Rough figures, taken from calculations and perturbed at random

At the approximate r²SCAN level, Ge migration by the vacancy mechanism in SiC (F-43m) (3C, on Si's site, paired with a vacancy of Si, charge 0, unpaired electrons: 2) shows a migration barrier for 3D diffusion of 4.61 eV. According to approximate HSE, a defect pair of In at a substitutional site and Te at a substitutional site in silicon (Si) has a binding energy (neutral pair from neutral constituents, isolated defects minus complex) of 1.6 eV. At the approximate r²SCAN level, interstitial S (S_i) diffusion in aluminum arsenide (AlAs) (neutral charge state) shows a migration barrier for 3D diffusion of 1.19 eV. At the approximate HSE level, a defect pair of Cd on the Ga site and Mg on the Ga site in gallium(III) nitride (GaN) shows a binding energy ((Cd_Ga-Mg_Ga)²⁻ from Cd_Ga⁻ + Mg_Ga⁻, isolated defects minus complex) of -0.35 eV.